Values estimated by a neural network for materials that may not exist (not simulated directly)

ML-r2SCAN+rVV10 gives As$_{2}$In$_{5}$Li$_{3}$S$_{5}$Se$_{3}$ in No. 1 an electron band mass of 0.3 m0.

ML-r2SCAN+U predicts that Li$_{2}$O$_{8}$P$_{2}$W in No. 146 has an electron band mass of 9 m0.

ML-r2SCAN+rVV10 predicts that Fr2KPBr6 in Fm-3m has an electron band mass of 0.6 m0.

ML-r2SCAN+U predicts that MnGa$_{2}$(PO$_{4}$)$_{2}$(OH)$_{2}$·8H$_{2}$O in No. 2 has an electron band mass of 0.5 m0.

ML-r2SCAN+U gives K2Ni(NO3)4 in Cc an electron band mass of 16 m0.

ML-r2SCAN+rVV10 predicts that ordered K$_{2}$Sr$_{0.5}$Ca$_{0.5}$CdI$_{6}$ in No. 4 has an electron band mass of 0.5 m0.

ML-DFT-r2SCAN gives In$_{4}$O$_{36}$Pb$_{9}$Yb$_{8}$ in No. 2 an electron band mass of 2.7 m0.

ML-r2SCAN+rVV10 predicts that Ac$_{3}$BiS$_{3}$ in No. 198 has an electron band mass of 0.8 m0.